| crystal | symmetry | system | functional | remark | result |
|---|---|---|---|---|---|
| CsCl-type PrCd(100)/hexagonal MnBi(10$\bar{1}$0) stack, coincidence cell 2 | - | - | ML-r²SCAN+rVV10 | this method failed a lab check | work of separation 1.92 J m⁻² |
| amorphous Si58Y23Ti19 oxide | - | - | an ML model of a learned potential | - | mass density 3.17 g cm⁻³ |
| Au$_2$HgAs$_2$ | C2/m, no. 12 | neutral Hg-site vacancy (VHg), under mercury-rich conditions | ML-r²SCAN | - | ΔE$_f$ 0.81 eV |
| glassy P$_{0.6}$Si$_{0.25}$Al$_{0.15}$O$_{0.89}$N$_{0.89}$ | - | - | ML-r²SCAN | a learned potential made the glass | total dielectric constant (electronic + ionic) 6.65 |